Neural-network predictions for possibly hypothetical materials:

ML-r2SCAN shifted to the HSE06 gap predicts that AgBaFTe [No. 129] has a refractive index at 589 nm (along c) of 2.6.
ML-r2SCAN shifted to the HSE06 gap predicts that CsRbSrTa2O7 [P1] has a refractive index at 589 nm (along c) of 2.0.
ML-r2SCAN shifted to the HSE06 gap predicts that F₈Na₆Zn [No. 29] has a refractive index at 589 nm (along c) of 1.4.
ML-r2SCAN+rVV10 shifted to the HSE06 gap gives Br₄ClK₅ [No. 71] a refractive index at 589 nm (along c) of 1.6.